Estimates, from a fitted model

Table. ML-estimated average volume per atom [Å³ per atom].
Au$_2$Sr$_2$O$_5$ is 14.58
As$_3$Ba$_3$Sr is 34.0
Fe$_3$In$_2$Al$_3$Nd$_9$S$_{24}$ is 21.4
Al$_2$Gd$_3$ is 26.0
AgCsGe$_2$O$_5$ is 17.11
VSm is 23.0
Cu$_6$Zn$_3$P$_4$S$_{12}$ is 18.59
BC$_6$AsRh$_3$H$_9$ is 10.15
Cs5SiSb3 is 43.9
Sn$_3$Ca$_9$N$_2$ is 25.7
Ru$_{0.96}$Ir$_{0.04}$O$_2$ is 10.41
SrNb$_2$O$_{3.92}$Se$_{0.08}$ is 13.45
Ba$_{0.94}$Sr$_{0.06}$NdFeCuO$_{5.08}$ is 12.99
ScK$_6$SeF$_7$ is 19.71
Cu$_3$EuBa$_2$Ca$_2$O$_8$ is 13.91
CaNaK$_4$Cl$_3$O$_2$ is 24.0
CSNO$_5$ is 13.61
Pb$_4$Zn$_8$Ba$_3$ is 25.5
Pd$_9$SrSi$_4$ is 15.48
Ru$_2$Ir$_9$Bi$_3$I$_3$O$_{25}$ is 13.15
Ag$_4$Al$_3$Sm$_3$Rb$_3$F$_{20}$ is 15.01
CoMoH$_{1.98}$F$_{0.02}$SeO$_7$ is 11.48
Zn$_4$Ni$_2$F$_9$ is 11.47
MgTi4GaO7 is 11.04
Yb$_2$Pb$_3$P$_2$H$_{18}$O$_{20}$ is 10.24
Er$_{16}$La$_9$Br$_3$ is 31.9
CdK$_2$SiO$_4$ is 15.53
EuH$_{12}$Cl$_{2.88}$F$_{0.12}$O$_6$ is 11.20
SrHf(PO4)2 is 13.40
V$_2$P$_4$Se$_{13}$ is 25.6
CuBa$_2$As$_2$O$_9$ is 16.37
MnV$_2$Se$_4$ is 19.42